Estimates from a network trained on simulations:

TiN (100) (Fm-3m)/Mg2NF (001) (I4_1/amd) junction, coincidence cell 3 | ML-r²SCAN+rVV10 (remark: this method failed a lab check) | work of separation 1.5 J/m²
Sc2Mo3O12 (space group Pbcn), (100) surface | ML-RPBE | adsorption energy of H by RPBE 0.8 eV
Pmn21 Ag3PS4(010) on P42/mnm ZnF2(100), fit 2 | ML-r²SCAN+rVV10 (remark: this method failed a lab check) | work of separation 0.4 J/m²
monoclinic yttrium orthoniobate (YNbO4) (space group P2_1/c), (1 0 0) face | ML-r²SCAN | surface energy 1.0 J/m2
Pt3Ru/HfO2 | ML-r²SCAN (remark: a learned potential made the glass; this method failed a lab check) | effective work function 5.0 eV
tetragonal Ba4TiRu9O18 (space group P4/mmm) | ML-r²SCAN | shear modulus 78 GPa
interface of PbZrO3 with Ba0.5Sr0.5Zr0.75Sn0.25O3 on LaAl0.25Sc0.75O3(001) | an ML model of a dielectric-dependent hybrid + SOC (remark: this method failed a lab check) | electron barrier from the first layer into the second 1.4 eV
Ti5Si3–ZnSe (110) interface | ML-r²SCAN | interface energy 0.5 J/m²